Approximate values: calculated results with some random noise added.

Evaluating the ideal work of separation with unrelaxed surfaces for crystalline NbC deposited on amorphous HfO2, with 7 interfacial O atoms per nm² (remark: a learned potential made the glass) with approximate DFT-r2SCAN gives 2.86 J/m².
The approximate DFT-r2SCAN prediction for the migration barrier ΔE_m in all three dimensions (upper limit) of migration of the Au interstitial in zircon-type ZrSiO4 (I41/amd, tetragonal, charge state +1) is 2.95 eV.
For a Si-site vacancy complexed with a P-for-Si substitution (V_Si–P_Si) in zinc-blende SiGe (ordered alloy structure) (remark: P_Si–v_Si can rearrange into a lower defect; P_Si(+1) can rearrange into a lower defect), approximate DFT-HSE06 gives the binding energy E_b (neutral defects, positive = bound) as 1.4 eV.
With the approximate DFT-HSE06 functional, the charge-state transition level (0/-1) referenced to the VBM for a Sr-for-Zr substitution complexed with a C-for-O substitution (Sr_Zr–C_O) in monoclinic ZrO2 (P21/c, monoclinic) works out to about 3.49 eV.
The predicted binding energy E_b (Fermi energy at the valence band edge, positive = bound) for a H interstitial complexed with a W-site vacancy (H_i–V_W) in 2H-WSe2, using approximate DFT-HSE06, is about 0.3 eV.
The approximate DFT-HSE06 binding energy E_b (neutral defects, positive = bound) for Sn on In's site next to Sn on In's site in zinc-blende InP (F-43m) is about -0.53 eV.
The approximate dielectric-dependent hybrid + SOC result for the VBM of KTaO3 relative to CaHfO3 of KTaO3/CaHfO3 on CaHfO3(001) is -0.05 eV.
The approximate DFT-HSE06 prediction for the partitioning energy (bulk Ge minus bulk Si) of P in place of Ge or Si at the interface of Ge on Si(110) (1.59×10¹⁴ per cm²) is 0.07 eV.
